Rough figures, taken from calculations and perturbed at random

approximate r2SCAN meta-GGA predicts that migration of the vanadium interstitial in bulk 2H-tungsten(IV) sulfide (q = +2, unpaired electrons: 3) (remark: r2SCAN's barrier changed by -0.15 eV from the smaller supercell to the larger, so it may not be converged in the cell's size) has a migration barrier within the (0 0 1) plane of 1.47 eV.
approximate r2SCAN gives Hf migration by the interstitial mechanism in AlAs (space group F-43m) (zinc-blende, charge +1, unpaired electrons: 3) (remark: If the spin changes on the way, to 1 unpaired electrons, the barrier in r2SCAN could be as low as 1.39 eV) a diffusion barrier (in all three dimensions) of 2.02 eV.
approximate HSE06 predicts that interstitial Be atoms with charge +2 in crystalline InGaZnO4, with Ga and Zn ordered in rows has a rate-limiting migration barrier (along [0 1 0]) of 0.9 eV.
approximate r2SCAN gives vacancy-mediated Ag diffusion in Co (space group P63/mmc) (hcp, on Co's site, paired with a vacancy of Co) a migration enthalpy (within the (0 0 1) plane) of 0.91 eV.
approximate HSE06 predicts that the Sb_Si-V_Si pair [-1] in silicon has a migration enthalpy (in all three dimensions) of 0.65 eV.
approximate r2SCAN predicts that F_i in Pt (space group Fm-3m) (fcc) has a long-range migration barrier (in all three dimensions) of 0.88 eV.
approximate r2SCAN predicts that Ni_Zn bound to a nearest-neighbour Zn vacancy in the -2 charge state in zinc-blende ZnTe (unpaired electrons: 2) has a rate-limiting migration barrier (in all three dimensions) of 1.51 eV.
approximate HSE06 gives migration of interstitial P in Ge (space group Fd-3m) (diamond-cubic, charge +1) a kinetic barrier to long-range diffusion (in all three dimensions) of 0.7 eV.
approximate HSE06 gives S migration by the vacancy mechanism in GaN (space group P63mc) (wurtzite, on N's site, paired with a vacancy of N, charge +2) (remark: The guest and the vacancy have formal charges of one sign, so they may repel, and be kept together only by the definition) a migration barrier (within the (0 0 1) plane) of 4.35 eV.
approximate HSE06 gives substitutional Zn on the Ga sublattice diffusing with a Ga vacancy in the -4 charge state in zinc-blende GaP (remark: The guest and the vacancy have formal charges of one sign, so they may repel, and be kept together only by the definition) a migration energy (in all three dimensions) of 2.16 eV.
approximate HSE06 gives Be(i) with charge +2 in ZnO (space group P63mc) (wurtzite) a migration barrier (within the (0 0 1) plane) of 0.46 eV.
approximate r2SCAN gives Au atom at an interstitial site in charge state +1 in SrTiO3 (tetragonal) a migration enthalpy (in all three dimensions) of 1.3 eV.
approximate r2SCAN gives the interstitial C atom in charge state 0 in MoS2 (bulk 2H) a migration energy (within the (0 0 1) plane) of 2.39 eV.
approximate r2SCAN gives Sb migration by the interstitial mechanism in LiTaO3 (space group R3c) (rhombohedral, charge +5) a kinetic barrier to long-range diffusion (within the (0 0 1) plane) of 4.2 eV.
approximate HSE06 gives interstitially diffusing Mg in charge state +2 in 3C-SiC a diffusion barrier (in all three dimensions) of 3.09 eV.
approximate r2SCAN gives Mg_i with charge +2 in InP (space group F-43m) (zinc-blende) a migration energy (in all three dimensions) of 1.15 eV.